RhAu$_5$Ga$_4$ [P4/mmm, #123]; ML-r2SCAN; VLT (10 nm film): 23.0 %